Estimates for ideal, clean interfaces

Crystal	Method	Work of separation [J/m²]
P4/mmm FePt (101)/Pm-3m CoGa (111) junction	estimated r2SCAN+rVV10	3.72
Fm-3m TiC(100) on I4/mmm NbPd3(001)	estimated r2SCAN+rVV10	3.41
Im-3m Na (110)/P4/mbm YB4 (001) junction	estimated r2SCAN+rVV10	2.26
Pm-3m LaSn3 (111)/P-6m2 MoP (10-11) junction	estimated r2SCAN+rVV10	2.4